# Predictions of a model fitted to DFT for materials that may not exist

We ran ML-r²SCAN+rVV10 on monolayer MoS2 on TaN(100) and found that its unrelaxed work of adhesion is 1.63 J/m².
When RhSmP (P6₃/mmc) is calculated with ML-HSE06 hybrid DFT (remark: 4f levels left out), the estimated energy band gap is 0.00 eV.
We ran ML-r²SCAN with HSE06 band edges on the F-terminated diamond(110)–Zn interface (remark: this method failed a lab check) and found that its n-type barrier height is 0.73 eV.
When Ni_{La} in AuNiCu₂La₂S₆ (P2₁) (growth conditions giving the lowest defect formation energy) is calculated with ML-r²SCAN with HSE06 band edges (remark: further charges may be stable), the E_form (E_F at midgap) is 1.53 eV.